Estimated by a model fitted to DFT

{"formula": "cubic TiN (100) grown on cubic HoHg (110)", "xc": "ML-predicted r²SCAN+rVV10", "W_sep [J/m²]": 1.82}
{"formula": "orthorhombic ScGe (010) grown on monoclinic Ga2Se3 (010)", "xc": "ML-predicted r²SCAN+rVV10", "remark": "this method failed a lab check: work of separation", "W_sep [J/m²]": 1.43}
{"formula": "Ag(001) on OsO2(101) (rutile structure)", "xc": "ML-predicted r²SCAN+rVV10", "remark": "this method has passed no lab check, and failed one on pairs that react", "W_sep [J/m²]": 1.44}
{"formula": "cubic Pt (110) grown on orthorhombic SrIn2O4 (001)", "xc": "ML-predicted r²SCAN+rVV10", "remark": "this method failed a lab check: work of separation", "W_sep [J/m²]": 1.96}
{"formula": "cubic AuZn (110) grown on tetragonal HfSiO4 (110)", "xc": "ML-predicted r²SCAN+rVV10", "remark": "this method failed a lab check: work of separation", "W_sep [J/m²]": 0.7}
{"formula": "Pm-3m TmAu(111) on P-6m2 WN(0001)", "xc": "ML-predicted r²SCAN+rVV10", "W_sep [J/m²]": 4.48}
{"formula": "tetragonal Cu2HgGeS4 (110) grown on monoclinic Gd3BiO3 (20-1)", "xc": "ML-predicted r²SCAN+rVV10", "W_sep [J/m²]": 1.69}
{"formula": "rhombohedral NdAlO3 (10-14) grown on cubic Lu2O3 (110)", "xc": "ML-predicted r²SCAN+rVV10", "W_sep [J/m²]": 1.81}
{"formula": "cubic NbN (100) grown on tetragonal AgGaSe2 (101)", "xc": "ML-predicted r²SCAN+rVV10", "remark": "this method failed a lab check: work of separation", "W_sep [J/m²]": 1.18}
{"formula": "trigonal Er2O2Se (0001) grown on rhombohedral RbPrSe2 (10-11)", "xc": "ML-predicted r²SCAN+rVV10", "W_sep [J/m²]": 0.54}
{"formula": "cubic CuS2 (100) grown on orthorhombic Bi2GeO5 (110)", "xc": "ML-predicted r²SCAN+rVV10", "remark": "this method failed a lab check: work of separation", "W_sep [J/m²]": 0.32}
{"formula": "tetragonal NbPd3 (112) grown on cubic LaRh2 (110)", "xc": "ML-predicted r²SCAN+rVV10", "W_sep [J/m²]": 3.42}
{"formula": "cubic Na (110) grown on cubic ZrO2 (110)", "xc": "ML-predicted r²SCAN+rVV10", "remark": "this method failed a lab check: work of separation", "W_sep [J/m²]": 0.72}
{"formula": "R-3m PdCoO2(01-12) on P-3m1 Ta2C(0001)", "xc": "ML-predicted r²SCAN+rVV10", "W_sep [J/m²]": 4.16}
{"formula": "orthorhombic LaRh (010) grown on rhombohedral Bi (0001)", "xc": "ML-predicted r²SCAN+rVV10", "W_sep [J/m²]": 1.45}
{"formula": "orthorhombic SrRuO3 (100) grown on SiC (110) (F-43m)", "xc": "ML-predicted r²SCAN+rVV10", "remark": "this method failed a lab check: work of separation", "W_sep [J/m²]": 3.35}
{"formula": "cubic Ag (100) grown on tetragonal TaO2 (100)", "xc": "ML-predicted r²SCAN+rVV10", "W_sep [J/m²]": 0.7}
{"formula": "monoclinic Ni5Ge3 (110) grown on orthorhombic TaB (001)", "xc": "ML-predicted r²SCAN+rVV10", "W_sep [J/m²]": 4.55}
{"formula": "cubic HoAs (100) grown on orthorhombic AuSn4 (010)", "xc": "ML-predicted r²SCAN+rVV10", "W_sep [J/m²]": 0.97}
{"formula": "cubic LaS (100) grown on orthorhombic RuSb2 (010)", "xc": "ML-predicted r²SCAN+rVV10", "remark": "this method failed a lab check: work of separation", "W_sep [J/m²]": 1.47}
{"formula": "hexagonal Ti2AlN (0001) grown on tetragonal Pt2Si (112)", "xc": "ML-predicted r²SCAN+rVV10", "W_sep [J/m²]": 4.66}
{"formula": "orthorhombic HfSi2 (010) grown on hexagonal LaCu2 (0001)", "xc": "ML-predicted r²SCAN+rVV10", "W_sep [J/m²]": 3.35}
{"formula": "orthorhombic SrRuO3 (100) grown on cubic La2O3 (110)", "xc": "ML-predicted r²SCAN+rVV10", "remark": "this method failed a lab check: work of separation", "W_sep [J/m²]": 1.83}
{"formula": "hexagonal Ho (0001) grown on orthorhombic CsS (010)", "xc": "ML-predicted r²SCAN+rVV10", "remark": "this method failed a lab check: work of separation", "W_sep [J/m²]": 1.65}
{"formula": "Pm-3m PrHg(111) on Fm-3m NbN(100)", "xc": "ML-predicted r²SCAN+rVV10", "W_sep [J/m²]": 1.67}
{"formula": "hexagonal YGa2 (10-11) grown on monoclinic Nb6C5 (021)", "xc": "ML-predicted r²SCAN+rVV10", "W_sep [J/m²]": 2.47}
{"formula": "P-6m2 WN(10-10) on Fm-3m K2Te(111)", "xc": "ML-predicted r²SCAN+rVV10", "remark": "this method failed a lab check: work of separation", "W_sep [J/m²]": 0.38}
{"formula": "Im-3m Nb(110) on I4/mmm Gd2BiO2(101)", "xc": "ML-predicted r²SCAN+rVV10", "W_sep [J/m²]": 2.42}
{"formula": "Pm-3m LiTl(100) on Fm-3m KCl(100)", "xc": "ML-predicted r²SCAN+rVV10", "remark": "this method failed a lab check: work of separation", "W_sep [J/m²]": 0.28}
{"formula": "hexagonal Pt2B (0001) grown on rhombohedral Sb (0001)", "xc": "ML-predicted r²SCAN+rVV10", "W_sep [J/m²]": 1.67}
{"formula": "monoclinic ScAl3N4 (010) [wurtzite (11-20)] grown on orthorhombic Ca2SnO4 (010)", "xc": "ML-predicted r²SCAN+rVV10", "W_sep [J/m²]": 1.76}
{"formula": "cubic PdCu3 (110) grown on cubic SrZrO3 (110)", "xc": "ML-predicted r²SCAN+rVV10", "remark": "this method failed a lab check: work of separation", "W_sep [J/m²]": 1.28}